Machine-learning estimates for real and hypothetical materials:

ML-HSE06 with spin–orbit coupling predicts that Al0.5625Ga0.4375As0.875Sb0.125/Hg0.0625Mg0.9375S, pseudomorphic on InP(001) (remark: this method failed a lab check) has a valence band lineup (Al0.5625Ga0.4375As0.875Sb0.125 measured from Hg0.0625Mg0.9375S) of 2.07 eV. ML-DFT-r2SCAN predicts that Cu5O4(AsO4)2 (F222) has a bulk modulus B0 of 97 GPa. ML-r2SCAN+rVV10 predicts that glassy Al40.4La4.5O30.9N24.3 (remark: a learned potential made the glass) has a formation energy relative to the pure elements of -2.40 eV atom⁻¹. ML-r2SCAN+rVV10 with HSE06 band edges predicts that Nb3Te (110) [Pm-3n] on Al2O3 (0001) [R-3c] (remark: this method failed a lab check) has an n-type SBH of 3.62 eV. ML-DFT-r2SCAN predicts that cubic Ca1 Cu6 O8 (Fm-3m) has a predicted band gap of 0.00 eV. ML-r2SCAN+rVV10 gives rhombohedral Bi2 S4 Sr1 (R-3m) a conduction-band effective mass of 0.35 m_0. ML-r2SCAN and r2SCAN+rVV10 gives monoclinic Ce2 Cs3 S6 Tl1 (C2/m) a high-frequency dielectric constant of 6.13. ML-PBEsol+U gives monoclinic Al2 O7 Te2 (C2/c) a static dielectric constant ε0 of 10.9. ML-DFT-r2SCAN predicts that orthorhombic Al1 Li3 O3 (C2221) has a high-frequency dielectric constant of 2.68. ML-DFT-r2SCAN predicts that rhombohedral Ba1 Li4(0001) surface (R-3m) has a work function Φ of 2.64 eV. ML-DFT-r2SCAN gives cubic Ho3 Ir6 Si2 (Im-3m) a heat of formation of -1.03 eV atom⁻¹. ML-r2SCAN+rVV10 gives hexagonal Pb3 S1 Se2 (P63/mmc) an effective mass of a hole (m*h) of 0.177 m_0.